1. crystalline Mo₃Ti/a-ZrO₂ interface, with 4.5 interfacial O atoms per nm²: ML-r2SCAN (remark: a learned potential made the glass; this method failed a lab check) metal gate effective work function 4.0 eV
2. WN(0001) [P6̄m2]/Li₂O(111) [Fm3̄m] junction, fit 2: ML-r2SCAN+rVV10 (remark: this method failed a lab check) separation work 1.1 J/m2
3. Sr₆RhZn (Amm2): ML-r2SCAN enthalpy of formation -0.1 eV/atom
4. Y₂O₂Te (I4/mmm), C_Te defect: ML-r2SCAN with HSE06 band edges (remark: further charges may be stable) (+/0) thermodynamic transition level above the valence band edge 0.6 eV
5. amorphous Te71Sb22Zn7 oxide: ML-r2SCAN+rVV10 (remark: a learned potential made the glass) E 51 GPa
6. TiSb2ON4 (Cmcm), (011) surface: ML-r2SCAN surface energy σ 0.9 J/m2
7. NaRh5P2 (Immm): ML-r2SCAN estimated energy gap 0.0 eV
8. Y3VSe5(SeH)3 (P21/m): ML-r2SCAN+U and HSE06 low-frequency dielectric constant 15
9. AlSiOxNy glass (Al:Si = 62:38, O:N = 83:17): ML-r2SCAN+rVV10 (remark: a learned potential made the glass) E 141 GPa
10. Pt(001) on CaTiO3(001) (orthorhombic perovskite structure): ML-r2SCAN+rVV10 with HSE06 band edges Ec − EF at the interface 0.8 eV
11. AlAs₀.₅₆₂₅P₀.₄₃₇₅/In₀.₅₆₂₅Ga₀.₄₃₇₅As₀.₃₁₂₅P₀.₆₈₇₅ heterostructure (substrate: GaAs(001)): ML-HSE06 with spin–orbit coupling (remark: this method failed a lab check) valence band discontinuity ΔEv (positive if higher in AlAs₀.₅₆₂₅P₀.₄₃₇₅) -0.5 eV
12. Ca₃VN₃(001) [Cmcm] contacted by Cu(110) [Fm3̄m]: ML-r2SCAN+rVV10 with HSE06 band edges (remark: this method failed a lab check) Ec − EF at the interface 0.7 eV
13. Bi₂O₂S (I4/mmm): ML-HSE06 with spin-orbit coupling estimated energy gap 1.3 eV
14. KCd4As2P (R-3m), (01-15) surface: ML-r2SCAN+rVV10 E_vac − E_VBM 4.0 eV
15. MnRhPd₁₄ (Amm2): ML-r2SCAN resistivity ρ at 300 K 17 μΩ·cm
16. Ge₃Ir₂S₃ (R3̄), F_S defect: ML-HSE06 (remark: further charges may be stable) acceptor ionization energy (0/-) 1.0 eV